Estimated by a model fitted to DFT

an antiperovskite Ti3InN(100)/tetragonal tin(110) stack was studied in surrogate r2SCAN+rVV10, where its work of separation W_sep equals 2.4 J/m2.